Estimated by a model fitted to DFT

When the O vacancy next to an extra, interstitial F atom in monoclinic ZrO2 (P21/c) is calculated with surrogate HSE06, the pair binding energy at total charge +1 is 1.62 eV.